These calculated values have been blurred a little, so none is exact.

With approximate DFT-HSE06, the transition level below conduction band (+1/0) for a Si–O defect pair (SiAl–OAs) in zinc blende aluminum arsenide is 1.4 eV.
Question: For the Si0.75Ge0.25/Si(110) heterojunction with Be on an interfacial Ge or Si site (areal density 1.19 × 10¹⁴ cm⁻²) (remark: the alloy is an ordered stand-in), what is the energy relative to the main interface site (in place of Si, in the interior of Si0.75Ge0.25) in approximate DFT-HSE06? Answer: -0.03 eV.
As for interstitial Br diffusion in ordered zinc blende As2GaIn (P-4m2, #115, singly negative), the upper bound on the migration barrier (in all three dimensions) with approximate DFT-r2SCAN comes out at about 1.6 eV.
Turning to Sn substituting for Si in atomic layer 1 of the interface between amorphous Ti0.50Si0.50 and Si (site 2, coordinated by 3 Ti and 3 Si, sample 23), the approximate r2SCAN (VASP, relaxed) segregation energy from the bulk amounts to about -0.30 eV.
As for Te in place of Ge or Si at the interface of Ge on Si(111) (1.95×10¹⁴ per cm²), the energy relative to the main interface site (in place of Si, in the third atomic layer of Si) with approximate DFT-r2SCAN comes out at 0.06 eV.
The approximate DFT-r2SCAN result for the unrelaxed work of separation of the interface between Tl3Co and amorphous Al2O3 (remark: a learned potential made the glass) is about 0.06 J/m².
Going by approximate r2SCAN+rVV10 with HSE06 band edges, the conduction offset (film less substrate) for I4/mmm Nd2O2Te(103) on P-4m2 AlInAs2(100) [zincblende (110)] (remark: 4f levels left out) should be -0.41 eV.
The value we adopt for the approximate r2SCAN+rVV10 with HSE06 band edges conduction offset (film less substrate) of InGaN2(010) [wurtzite (10-10)]/CdO(100) is about 1.10 eV.
